CsRbTiO2S (C2/m) was studied in ML-r2SCAN+rVV10 shifted to the HSE06 gap, where its ideal PCE at 0.5 μm absorber thickness (direct transitions only) equals 0 %.
SrV2O4 (Pmmn) was studied in ML-r2SCAN+U shifted to the HSE06 gap, where its ideal PCE at 0.5 μm absorber thickness (direct transitions only) equals 5 %.
Within ML-r2SCAN+rVV10 shifted to the HSE06 gap, C13H10ClNO3Mo (P-1) is found to have an ideal PCE at 0.5 μm absorber thickness (direct transitions only) of 4 %.
Within ML-r2SCAN shifted to the HSE06 gap, TlNiIO6 (P312) is found to have an ideal PCE at 0.5 μm absorber thickness (direct transitions only) of 20 %.
KPbAs2Se6 (P21/c) was studied in ML-r2SCAN+rVV10 shifted to the HSE06 gap, where its ideal PCE at 0.5 μm absorber thickness (direct transitions only) equals 21 %.
UOBr4 (R3m) was studied in ML-r2SCAN shifted to the HSE06 gap + SOC, where its ideal PCE at 0.5 μm absorber thickness (direct transitions only) equals 22 %.
Within ML-r2SCAN shifted to the HSE06 gap, Mg32TeSe25S6 (P-6m2) is found to have an ideal PCE at 0.5 μm absorber thickness (direct transitions only) of 2 %.
RbTlNiSeS2 (C2/m) was studied in ML-r2SCAN+rVV10 shifted to the HSE06 gap, where its ideal PCE at 0.5 μm absorber thickness (direct transitions only) equals 19 %.
Within ML-r2SCAN shifted to the HSE06 gap, Ag3(ZrO4)2 (Pc) is found to have an ideal PCE at 0.5 μm absorber thickness (direct transitions only) of 28 %.
Within ML-r2SCAN shifted to the HSE06 gap, GeAs2O7 (Pa-3) is found to have an ideal PCE at 0.5 μm absorber thickness (direct transitions only) of 0 %.
Within ML-r2SCAN+rVV10 shifted to the HSE06 gap, C14H20ClS (P21) is found to have an ideal PCE at 0.5 μm absorber thickness (direct transitions only) of 0 %.
rubidium carbonate (Rb2CO3) (C2/c) was studied in ML-r2SCAN shifted to the HSE06 gap, where its ideal PCE at 0.5 μm absorber thickness (direct transitions only) equals 0 %.
Sc6H16I2N2Pt (C2/c) was studied in ML-r2SCAN+rVV10 shifted to the HSE06 gap, where its ideal PCE at 0.5 μm absorber thickness (direct transitions only) equals 18 %.
Ca2SnI6 (P-31m) was studied in ML-r2SCAN+rVV10 shifted to the HSE06 gap, where its ideal PCE at 0.5 μm absorber thickness (direct transitions only) equals 1 %.
ThCr2CoCl12 (P-6) was studied in ML-r2SCAN+U+rVV10 shifted to the HSE06 gap, where its ideal PCE at 0.5 μm absorber thickness (direct transitions only) equals 1 %.
Within ML-r2SCAN+rVV10 shifted to the HSE06 gap, W9Se8S4O6 (P21) is found to have an ideal PCE at 0.5 μm absorber thickness (direct transitions only) of 17 %.